Rough figures, taken from calculations and perturbed at random.

The pairing energy (energy cost of separating the pair) for (Al_Si–Cl_C)⁺ formed from Al_Si⁻ + Cl_C²⁺ obtained with approximate DFT-r2SCAN for the Al-Cl pair (Al_Si–Cl_C) in 4H-silicon carbide (#186) is 1.3 eV.
If you need the pairing energy (energy cost of separating the pair) for (Ti_Al–Y_Al)⁻ formed from Ti_Al⁻ + Y_Al⁰ for the Ti-Y pair (Ti_Al–Y_Al) in sapphire (alumina), approximate PBE0 gives 0.30 eV.
Note that the approximate PBE0 pairing energy (energy cost of separating the pair) for (F_O–La_Hf)⁰ formed from F_O⁺ + La_Hf⁻ for the F-La pair (F_O–La_Hf) in baddeleyite-type hafnium oxide is about 0.6 eV.
The approximate DFT-HSE06 value of the pairing energy (energy cost of separating the pair) for EF at the VBM for the Se-Si pair (Se_As–Si_Ga) in zinc blende gallium arsenide (#216) is about -0.44 eV.
If approximate PBE0 is used for a hafnium–oxygen divacancy (V_Hf–V_O) in ferroelectric orthorhombic hafnium oxide (remark: the host may rearrange around v_Hf–v_O(0); v_Hf can rearrange into a lower defect), the resulting pairing energy (energy cost of separating the pair) for (V_Hf–V_O)⁰ formed from V_Hf²⁻ + V_O²⁺ is 2.03 eV.
If approximate DFT-HSE06 is used for Li on Ga's site next to a vacancy of O in β-Ga2O3 (C2/m), the resulting pairing energy (energy cost of separating the pair) for EF at midgap is about 2.43 eV.
Within the approximate DFT-HSE06 approximation, the pairing energy (energy cost of separating the pair) for (Al_Hf–Si_Hf)⁺ formed from Al_Hf⁰ + Si_Hf⁺ for Al on Hf's site next to Si on Hf's site in HfZrO4 (Pc, an ordered alloy) (remark: the host may rearrange around Al_Hf–Si_Hf(+1)) takes the value 0.52 eV.
In the approximate DFT-HSE06 description of the B-B pair (B_Be–B_Be) in wurtzite beryllium oxide (remark: B_Be–B_Be(-6) has rearranged away from the named sites; some electrons of B_Be–B_Be(-6) may be the host's own; B_Be–B_Be(-6) may not be converged; B_Be(-4) can rearrange into a lower defect; B_Be(-4) may not be converged), the pairing energy (energy cost of separating the pair) for EF at the CBM is -0.44 eV.
For reference, the approximate DFT-r2SCAN pairing energy (energy cost of separating the pair) for (Zr_Ga–Oᵢ)²⁺ formed from Zr_Ga⁺ + Oᵢ⁺ for the Zr-O pair (Zr_Ga–Oᵢ) in β-gallium oxide (#12) is 0.13 eV.
We consider the C-S pair (C_O–S_O) in monoclinic hafnium oxide (remark: a level of C_O–S_O may be missing), for which the approximate PBE0 pairing energy (energy cost of separating the pair) for (C_O–S_O)⁰ formed from C_O⁰ + S_O⁰ is 2.0 eV.
As for the As-vacancy pair (As_Te–V_Cd) in zinc blende cadmium telluride (remark: As_Te–v_Cd can rearrange into a lower defect), the pairing energy (energy cost of separating the pair) for (As_Te–V_Cd)²⁻ formed from As_Te⁻ + V_Cd⁻ with approximate DFT-HSE06 comes out at 0.17 eV.
With approximate DFT-HSE06, the pairing energy (energy cost of separating the pair) for EF at midgap for a vacancy of W next to a vacancy of W in 2H-WS2 (P63/mmc) (remark: v_W–v_W(-2) may not be converged) is 1.7 eV.
Result for the Hf-Sc pair (Hf_Zr–Sc_Zr) in monoclinic zirconia (remark: the host may rearrange around Sc_Zr(+1)), approximate DFT-HSE06 level, pairing energy (energy cost of separating the pair) for Fermi level at the host's own trapped hole's level: 0.20 eV.
The approximate PBE0 result for the pairing energy (energy cost of separating the pair) for (C_O–Liᵢ)⁻ formed from C_O²⁻ + Liᵢ⁺ of C on O's site next to interstitial Li in beta-Ga2O3 (C2/m) is about 0.84 eV.
The pairing energy (energy cost of separating the pair) for (C_O–Nb_Zr)⁵⁺ formed from C_O⁴⁺ + Nb_Zr⁺ for C on O's site next to Nb on Zr's site in monoclinic ZrO2 (P21/c) (remark: the host may rearrange around C_O–Nb_Zr(+5); C_O–Nb_Zr(+5) may not be converged; the host may rearrange around C_O(+4)), according to approximate DFT-HSE06, is about -0.63 eV.
